Surrogate-model predictions (not calculations):

[ML-r2SCAN+rVV10] non-crystalline La2O3-Ta2O5-HfO2 (44.3 mol% Ta2O5 and 11.3 mol% HfO2, balance La2O3) (remark: a learned potential made the glass): formation energy = -3.47 eV/atom
[ML-r2SCAN+rVV10] non-crystalline Si0.57Mg0.43OxNy (N/(N+O) = 0.55) (remark: a learned potential made the glass): formation energy = -1.94 eV/atom
[ML-r2SCAN] non-crystalline N69Ta31 (remark: a learned potential made the glass): formation energy = -1.18 eV/atom
[ML-r2SCAN+rVV10] non-crystalline Sn0.55Ga0.36In0.09O1.775 (remark: a learned potential made the glass): formation energy = -1.83 eV/atom
[ML-r2SCAN] non-crystalline Mo69N31 (remark: a learned potential made the glass): formation energy = -0.08 eV/atom
[ML-r2SCAN+rVV10] amorphous In48Ga47Zn5 oxide (remark: a learned potential made the glass): formation energy = -1.88 eV/atom
[ML-r2SCAN+rVV10] non-crystalline Nb2O5-BaO (47.1 mol% Nb2O5, balance BaO) (remark: a learned potential made the glass): formation energy = -3.07 eV/atom
[ML-r2SCAN+rVV10] non-crystalline C22O6Si72 (ρ = 2.424 g/cm³) (remark: a learned potential made the glass): formation energy = 0.01 eV/atom
[ML-r2SCAN+rVV10] non-crystalline Bi0.62Al0.38O1.5 (remark: a learned potential made the glass): formation energy = -2.02 eV/atom
[ML-r2SCAN+rVV10] non-crystalline Al2O3/CaO-doped SiO2 (13 mol% Al2O3 and 4.5 mol% CaO) (remark: a learned potential made the glass): formation energy = -3.02 eV/atom
[ML-r2SCAN] a-Co43Hf27Ni22Ta8 (remark: a learned potential made the glass): formation energy = -0.15 eV/atom
[ML-r2SCAN+rVV10] non-crystalline Ta0.73Al0.27OxNy (N/(N+O) = 0.5) (remark: a learned potential made the glass): formation energy = -2.14 eV/atom
[ML-r2SCAN+rVV10] a-Ca46P18Sb14Ta22 (remark: a learned potential made the glass): formation energy = -0.50 eV/atom
[ML-r2SCAN+rVV10] non-crystalline Ag39As8S9Se44 (remark: a learned potential made the glass): formation energy = -0.04 eV/atom
[ML-r2SCAN+rVV10] non-crystalline Ga21Ge57Sb22 (remark: a learned potential made the glass): formation energy = 0.13 eV/atom
[ML-r2SCAN] a-Co19Fe77Zr4 (remark: a learned potential made the glass): formation energy = 0.07 eV/atom